{"compound": "AgMnPaS4", "space_group": "Pm", "method": "ML-r2SCAN meta-GGA", "Tr(κL)/3 of the isotopically pure material at 300 K (BTE, r2SCAN functional) [W/mK]": 0.9}
{"compound": "amorphous germanium-antimony-tellurium (11 at.% Ge, 30 at.% Sb and 59 at.% Te)", "method": "ML-r2SCAN+rVV10", "remark": "a learned potential made the glass", "formation energy per atom (E_form) [eV atom⁻¹]": 0.0}